# Output of a DFT surrogate for known or invented materials

| Formula | Symmetry | Functional | Effective mass of conduction electrons within the a–b plane [m_0] |
|---|---|---|---|
| SrNi₂(AsO₄)₂ | R-3, rhombohedral | ML-r2SCAN+U | 0.40 |
| CsZn₂(BO₃)Cl₂ | R32, rhombohedral | ML-r²SCAN | 0.50 |
| Ag₂Sc₂HfSe₆ | P-31m, trigonal | ML-r²SCAN | 0.67 |
| K2Ba(O2)2 | I4/mmm | ML-r2SCAN+rVV10 | 0.79 |